formula  functional  remark  result
non-crystalline Se31Ge27S16As14Si12  ML-r2SCAN+D3  a learned potential made the glass  estimated band gap excluding tail states 1.66 eV
amorphous Si28As26Se38Te8  ML-HSE06 hybrid DFT  a learned potential made the glass  estimated band gap excluding tail states 2.28 eV
non-crystalline Ge28S27As17Si14Te14  ML-HSE06 hybrid DFT  a learned potential made the glass  estimated band gap excluding tail states 1.79 eV
amorphous Si55La41Ti4 oxide  ML-r2SCAN meta-GGA  a learned potential made the glass  estimated electronic gap counting tail states 4.00 eV
non-crystalline SiO2-Al2O3-Ta2O5 (molar ratio 85.7:10.9:3.4)  ML-HSE06 hybrid DFT  a learned potential made the glass  estimated electronic gap counting tail states 5.50 eV
non-crystalline S57Te24As19  ML-HSE06 hybrid DFT  a learned potential made the glass  estimated band gap excluding tail states 1.92 eV
amorphous Si50Ta26Y24 oxide  ML-r2SCAN meta-GGA  a learned potential made the glass  estimated electronic gap counting tail states 4.07 eV
non-crystalline Y2O3-Al2O3-Sc2O3 (molar ratio 40:31:29)  ML-HSE06 hybrid DFT  a learned potential made the glass  estimated electronic gap counting tail states 5.15 eV
non-crystalline As51Te49  ML-r2SCAN+D3  a learned potential made the glass  estimated band gap excluding tail states 1.03 eV
non-crystalline Se65Ge35  ML-r2SCAN+D3  a learned potential made the glass  estimated band gap excluding tail states 1.61 eV
non-crystalline Se65Sb35  ML-HSE06 hybrid DFT  a learned potential made the glass  estimated band gap excluding tail states 1.54 eV
non-crystalline SiO2-SrO (molar ratio 92:8)  ML-HSE06 hybrid DFT  a learned potential made the glass  estimated electronic gap counting tail states 5.65 eV